Machine-learning estimates, not calculations

surrogate HSE06 run on monoclinic HfO2 in P21/c, Lu substituting for Hf as a nearest neighbour of an extra Fe atom between lattice sites (remark: shallow levels aren't counted) finished: energy of the +1/0 transition above the valence band top = 2.6 eV